Estimates, from a fitted model

# ML-estimated compression modulus [gigapascals]; ML-estimated melting point T_m [kelvin]
Li₂CrSiO₅, 105 1700
Na2CrO3, 60 1300
Al₀.₂₅Fe₂.₇₅C, 183 1500
Nb₀.₃Ta₁.₇Se₃, 85 1800
TiGeO4, 215 1600
SiBMo, 239 2200
K₃AlSe₃, 19.5 1000
Hf₄N, 150 2400
BaCo₁.₇₁Ni₀.₂₉As₂, 69 1400
Sr(HO)₂, 31.8 1000
V₃H₈, 121 1100
Pd₄₄Pt₆Mn₃₂Al₁₈, 135 1500
AgFeSe₁.₃₇S₀.₆₃, 45.6 1000
BaBi₂O₄, 26.2 1200
K₁.₆Na₀.₄MgC₂O₆, 55 1000
ZrZnSb, 90 1600
Mn₀.₆Ni₀.₄, 104 1400
La₄Co₃O₈, 123 1800
Y₇Fe₂Ni₉C₁₁, 152 1700
Dy₆FeBi₂, 60 1600
Sr2GeO9, 67 1100
GdNb₂, 95 1700
LiIn(GeO₃)₂, 103 1700
NdNi3C, 144 1500
K0.75Pb0.06Sr0.94O2, 56 1500
Ta₃N, 264 2700
K(RuSb₃)₄, 94 1300
iron dinitride, 233 1300
Li₆CdRePO₁₀, 74 1200
Ho₀.₉₆La₀.₀₄V₀.₉₉₄P₀.₀₀₆O₄, 135 2100
Ga₂Fe₃Si₃O₁₂, 175 1600
Dy₃Mg₂ZnFe₃N₈, 149 1700